Estimated by a model fitted to DFT

At the ML-estimated HSE06 level, one Zr atom in place of a host Cd atom and the Ga-on-Cd substitution side by side in zinc-blende CdTe (remark: shallow levels aren't counted) shows a position of the +3/+1 level above the VBM of 1.16 eV.
At the ML-predicted HSE06 level, one Cu atom in an interstitial position as a nearest neighbour of the O vacancy in alpha-quartz SiO2 (remark: shallow levels aren't counted) shows a +4/+3 thermodynamic level below the CBM of 7.36 eV.
At the estimated HSE06 level, Hf on Zn's site next to interstitial Zn in wurtzite ZnO (P63mc) shows a pair binding energy at total charge +2 of -0.7 eV.
According to ML-HSE06, a nearest-neighbor pair of the Ga vacancy and substitutional Hf on the Ga sublattice in wurtzite GaN has a neutral complex dissociation energy of 2.82 eV.
According to ML-estimated HSE06, the nearest-neighbour configuration of the Be_Hf substitutional defect and interstitial C in monoclinic HfO2 has a binding energy of the pair in charge state -2 of 1.79 eV.
At the ML-predicted HSE06 level, the Al_C-Hf_C pair in 4H-SiC (P63mc) (remark: shallow levels aren't counted) shows a thermodynamic charge transition level (+1/0) from the valence band of 1.52 eV.
According to surrogate HSE06, substitutional Sc on the C sublattice next to a H interstitial in cubic diamond (C) (remark: shallow levels aren't counted) has a location of ε(+1/0) above the valence band edge of 0.72 eV.
According to surrogate HSE06, interstitial Li next to interstitial Li in molybdenite (MoS2) (P63/mmc) has a binding energy (attraction positive) for Li_i(+1) + Li_i(+1) → Li_i–Li_i(+2) of -0.37 eV.
According to ML-predicted HSE06, Ni at a site normally held by Zr paired with a single Cu atom replacing Zr at nearest-neighbour distance in monoclinic ZrO2 has a binding energy (positive if they attract) (Cu_Zr(+1) + Ni_Zr(+1) → Cu_Zr–Ni_Zr(+2)) of 0.52 eV.
According to ML-HSE06, a complex of O replacing a P atom and a vacant In site in zinc-blende InP (remark: shallow levels aren't counted) has a thermodynamic 0/-1 level above the valence band of 0.43 eV.
At the ML-HSE06 level, interstitial Na adjacent to the Zn-on-Ga substitution in zinc-blende GaP (F-43m) shows an energy lowering upon pairing, Zn_Ga(-1) + Na_i(+1) → Zn_Ga–Na_i(0) of 0.5 eV.
According to ML-estimated HSE06, the first-neighbour pair formed by a single Cu atom replacing Mg and one Na atom in place of a host Mg atom in rock-salt MgO has a Fermi-level-dependent binding energy at the valence band's top of 0.43 eV.
At the estimated HSE06 level, the K interstitial immediately neighbouring As at a site normally held by Ge in Ge-I shows a binding energy of the complex formed via As_Ge(+1) + K_i(+1) + 2 e⁻ → As_Ge–K_i(0) of 0.11 eV.
At the surrogate HSE06 level, Mg on Ti's site next to Sn on Sr's site in tetragonal SrTiO3 (I4/mcm) (remark: shallow levels aren't counted) shows an energy of the 0/-2 transition above the valence band top of 2.71 eV.
According to surrogate HSE06, the Be_Sn-Cl_O pair in alpha-SnO (P4/nmm) (remark: shallow levels aren't counted) has a 0/-1 level relative to the VBM of 0.28 eV.
At the estimated HSE06 level, the Fe_Sn-Re_Sn complex in tetragonal rutile SnO2 (remark: shallow levels aren't counted) shows a transition level below conduction band (+3/+2) of 1.09 eV.